# Approximate values from a learned model for possibly hypothetical materials (not calculations)

When ordered Hg₀.₂₅Zn₀.₇₅S (space group P6₃mc) is calculated with ML-r²SCAN+rVV10, the shear modulus is 27.8 GPa.

We ran ML-r2SCAN meta-GGA on a (101) slab of NbAl₃VNi₁₂ (space group P4₂/nmc) and found that its E_surf is 2.55 J/m2.